Estimates from a network trained on simulations for real and hypothetical materials (not simulated directly).

Crystal	Symmetry	Case	Method	Remark	Result
chalcopyrite Ga0.5Al0.5P	-	point defect Mg(Ga), Δμ at the growth limit of lowest defect ΔHf	ML-r²SCAN with HSE06 band edges	further charges may be stable	formation energy with Fermi level in mid gap 0.54 eV
WSe2	P63/mmc	Nb on W's site	an ML model of the study of a defect (r²SCAN+rVV10, against HSE06's band edges)	further charges may be stable	defect's formation energy in mid-gap, under the growth that favours it -0.43 eV